Machine-learning estimates, not calculations

1. polar orthorhombic HfO2, interstitial Li atom and a single Se atom replacing O on neighbouring sites: surrogate HSE06 (remark: shallow levels aren't counted) +3/+1 level relative to the VBM 1.65 eV
2. alpha-Al2O3 (space group R-3c), substitutional Ga on the Al site in the first coordination shell of Ta on the Al sublattice: surrogate HSE06 (remark: shallow levels aren't counted) -3/-4 charge-state transition energy above the VBM 8.09 eV
3. 4H-SiC (space group P63mc), nearest-neighbor pair of zinc replacing a silicon atom and an oxygen atom occupying a silicon site: ML-estimated HSE06 (remark: shallow levels aren't counted) transition level above valence band (+1/0) 0.32 eV